Q: What does ML-r²SCAN give for amorphous Al54S33Sr13 oxynitride with 35% N (remark: a learned potential made the glass)?
A: The formation energy is -2.3 eV atom⁻¹.

Q: What does ML-r²SCAN give for amorphous 40.1Al2O3·54SiO2·5.8Ta2O5 (remark: a learned potential made the glass)?
A: The formation energy is -3.0 eV atom⁻¹.

Q: What does ML-r²SCAN give for amorphous 88.3SiO2·11.7La2O3 (remark: a learned potential made the glass)?
A: The formation energy is -3.1 eV atom⁻¹.

Task: estimate the ML-r2SCAN+D3 result for amorphous Ge23Si5Sb7Se65 (remark: a learned potential made the glass).
Answer: formation energy -0.2 eV atom⁻¹

Q: What does ML-r2SCAN+D3 give for amorphous Si16As21Se52S11 (remark: a learned potential made the glass)?
A: The formation energy is -0.2 eV atom⁻¹.

Q: What does ML-r²SCAN give for amorphous Se86Al14 oxide (remark: a learned potential made the glass)?
A: The formation energy is -1.7 eV atom⁻¹.

Task: estimate the ML-r²SCAN result for amorphous 28.2Ta2O5·48.7SiO2·23.1MgO (remark: a learned potential made the glass).
Answer: formation energy -2.9 eV atom⁻¹

Q: What does ML-r2SCAN+D3 give for amorphous As6Sb14Se27S53 (remark: a learned potential made the glass)?
A: The formation energy is 0.0 eV atom⁻¹.

Q: What does ML-r²SCAN give for amorphous 37.4Al2O3·25.2La2O3·37.4MgO (remark: a learned potential made the glass)?
A: The formation energy is -3.2 eV atom⁻¹.

Task: estimate the ML-r²SCAN result for amorphous Sb82Ta18 oxide (remark: a learned potential made the glass).
Answer: formation energy -1.9 eV atom⁻¹

Q: What does ML-r2SCAN+D3 give for amorphous Sb37Te63 (remark: a learned potential made the glass)?
A: The formation energy is 0.0 eV atom⁻¹.

Q: What does ML-r²SCAN give for amorphous Si0.66Y0.34O1.032N0.532 (remark: a learned potential made the glass)?
A: The formation energy is -2.5 eV atom⁻¹.